Machine-learning estimates, not calculations

Formula; Symmetry; System; Theory; Stabilization energy of the pair in Se_O(+2) + Si_Zr(0) → Se_O–Si_Zr(+2) [eV]
HfZrO4; Pc; Se on O's site next to Si on Zr's site, an ordered alloy; estimated HSE06; 1.93